Estimates, from a fitted model

Columns: ML-estimated direct gap [electron volts]; ML-estimated Debye temperature [K]; ML-estimated total thermal conductivity [W/(m K)]; ML-estimated formation enthalpy [eV/atom]
MoSe1.82Te0.088S0.072 = 1.3, 260, 15.5, -0.75
CuSe3SrY = 2.3, 240, 1.39, -1.76
AgBrC5H8O2 (space group C2/m) = 3.6, 230, 1.19, -0.27
Ga1.79Fe0.21O3 = 4.1, 560, 6.5, -2.16
Cu0.55Ga0.73Ge0.27S2 = 2.5, 320, 2.06, -0.71
BaCuSe3Tm = 2.2, 220, 1.19, -1.78
N5NdTi3 = 1.4, 610, 6.4, -1.68
GdSb3Se6 = 1.0, 190, 0.73, -0.69
Ag2H10C12Cl2O11 = 3.5, 260, 1.37, -0.51
Cd3SSe2Te3Y2 = 1.6, 180, 0.95, -1.18
AlGe3Rb3Se9 = 2.3, 160, 0.69, -0.87
C3H18N3Bi2I8.82Br0.18 = 2.3, 150, 0.91, -0.31
Cu3FeLiSe4 = 0.9, 220, 2.14, -0.44
In0.13Sn0.87S = 1.3, 220, 0.69, -0.49
Ni0.9Co0.1WO4 = 2.7, 430, 4.06, -1.94
Cl2Ta = 1.6, 190, 4.66, -1.27